Estimates for ideal, clean interfaces

Within ML-predicted r2SCAN+rVV10, a film of Cu3TaSe4 (100) on NdS2 (100) is found to have a work of separation of 0.93 J/m².